{"compound": "KNbO3/AgNbO3 heterojunction, pseudomorphic on SrTiO3(001)", "method": "an ML model of a dielectric-dependent hybrid + spin-orbit coupling", "remark": "this method failed a lab check", "conduction band lineup (AgNbO3 measured from KNbO3) [eV]": 0.08}
{"compound": "WCoRuGa", "space_group": "F-43m", "method": "ML-DFT-r2SCAN", "heat of formation [eV per atom]": -0.11}
{"compound": "BNO4", "space_group": "Pbcm", "system": "(010) face", "method": "ML-r²SCAN+rVV10", "valence band maximum below the vacuum level [eV]": 8.59}
{"compound": "Ag3Br2F", "space_group": "Cmc21", "system": "(100) face", "method": "ML-DFT-r2SCAN", "surface energy [J/m²]": 0.13}
{"compound": "BaIn3Pd", "space_group": "I4mm", "system": "(301) face", "method": "ML-DFT-r2SCAN", "workfunction [eV]": 3.49}
{"compound": "largely disordered BaCo deposited on a-HfSiO4", "method": "ML-DFT-r2SCAN", "remark": "a learned potential made the glass; this method failed a lab check", "EWF [eV]": 3.53}
{"compound": "CsYbBr3", "space_group": "Pm-3m", "method": "ML-r²SCAN+rVV10", "heat of formation [eV per atom]": -2.20}
{"compound": "Cr2AlC(0001)/TaSb2(20-1) stack", "method": "ML-r²SCAN+rVV10", "remark": "this method failed a lab check", "work of separation [J/m²]": 3.29}
{"compound": "As5CuO10Tm", "space_group": "Ibam", "method": "ML-r²SCAN and HSE06", "εs": 9.4}
{"compound": "C20H15I2NO", "space_group": "P-1", "system": "(1-12) surface", "method": "ML-DFT-r2SCAN", "surface energy [J/m²]": 0.04}
{"compound": "AgKO12U2V2", "space_group": "Cm", "method": "ML-r²SCAN+U", "shear elastic modulus [GPa]": 19.9}
{"compound": "FeNi7O8", "space_group": "I4/mmm", "system": "(001) face", "method": "ML-r²SCAN+U", "valence band maximum below the vacuum level [eV]": 4.10}